ML estimates for materials that may not exist (not simulated directly).

At the ML-r²SCAN with HSE06's shift level, amorphous HfNbOx (Hf:Nb = 68:32) (remark: a learned potential made the glass; this method failed a lab check) shows an estimated E_Tauc of 4.34 eV.

At the ML-r²SCAN with HSE06's shift level, amorphous Ga60Sc40 oxide (remark: a learned potential made the glass; this method failed a lab check) shows an estimated E_Tauc of 4.45 eV.

At the ML-r²SCAN with HSE06's shift level, amorphous Ta-Sr-Al-O-N (cation ratio Ta:Sr:Al = 66:24:10, N/(N+O) = 0.5) (remark: a learned potential made the glass; this method failed a lab check) shows an estimated E_Tauc of 3.32 eV.

According to ML-r²SCAN with HSE06's shift, amorphous Ga–Te (8 at.% Ga and 92 at.% Te) (remark: a learned potential made the glass; this method failed a lab check) has an estimated E_Tauc of 0.53 eV.

At the ML-r²SCAN with HSE06's shift level, amorphous HfMgTiSiOx (Hf:Mg:Ti:Si = 71:15:12:2) (remark: a learned potential made the glass; this method failed a lab check) shows an estimated E_Tauc of 4.40 eV.

At the ML-r²SCAN with HSE06's shift level, amorphous BiSiOx (Bi:Si = 54:46) (remark: a learned potential made the glass; this method failed a lab check) shows an estimated E_Tauc of 3.98 eV.

According to ML-r²SCAN with HSE06's shift, amorphous NbLaSiOx (Nb:La:Si = 59:36:5) (remark: a learned potential made the glass; this method failed a lab check) has an estimated E_Tauc of 4.50 eV.

According to ML-r²SCAN with HSE06's shift, amorphous Ga–Ge–Te (18 at.% Ga, 14 at.% Ge and 68 at.% Te) (remark: a learned potential made the glass; this method failed a lab check) has an estimated E_Tauc of 0.66 eV.